Output of a DFT surrogate for real and hypothetical materials (not first-principles results):

Within ML-r2SCAN+rVV10 with HSE06 band edges, the Al(111)/scheelite-type PbWO4(001) interface is found to have an n-type Schottky barrier height of 0.95 eV.
Al3LiO12Sc3Ta in P-1 was studied in ML-DFT-r2SCAN, where its high-frequency dielectric constant equals 3.87.
Within ML-r2SCAN+rVV10, Br5Cs2ITi in I4mm is found to have a shear modulus G of 8.4 GPa.
Within ML-r2SCAN+rVV10, orthorhombic BaCu2Se2(001) covered by tetragonal CdZnTe2(100) [zincblende (110)] (remark: this method failed a lab check) is found to have a work of separation per unit area of 0.72 J m-2.
crystalline MoAlC2 on amorphous ZrO2 with 2 O/nm² between them was studied in ML-DFT-r2SCAN (remark: a learned potential made the glass), where its unrelaxed interfacial separation energy per unit area equals 3.47 J m-2.
Mg5Pd4Zn4 in I4/m was studied in ML-DFT-r2SCAN, where its bulk modulus B equals 88 GPa.
double-layer KC2H3S3 was studied in ML-r2SCAN+rVV10 (remark: this method failed a lab check), where its separation energy per unit area equals 0.215 J m-2.
SrMgCN2O in P63/m was studied in ML-HSEsol, where its predicted bandgap equals 4.78 eV.